Surrogate-model predictions

β-Ga2O3 (space group C2/m), Lu_Ga–Nb_Ga by surrogate HSE -> pairing energy (isolated defects minus complex) for (Lu_Ga–Nb_Ga)^× formed from Lu_Ga^× + Nb_Ga^× 0.12 eV
Al2O3 (space group C2/m), O-vacancy-assisted migration of O-site As, θ-phase, 1- charge state by ML-HSE -> migration barrier 4.32 eV